Output of a DFT surrogate for possibly hypothetical materials

With ML-r2SCAN+SOC, we obtain for CsNaSr2H6 [Pbca] a valence spin splitting coefficient α of 0.0000 eV Å.
With ML-r²SCAN, we obtain for MgScAsPd9 [I4] a Poisson ratio of 0.368.
With ML-r2SCAN+rVV10, we obtain for Sc2GeTe [R-3m] a reflectance (450 nm) of 39.6 %.
Calculations on Si on Al's site in Al4Bi6O15 [R3] (in the growth that favours it most) with ML-r2SCAN with HSE06 band edges (remark: further charges may be stable) yield a formation energy with Fermi level at valence band top (charge +1) of -1.35 eV.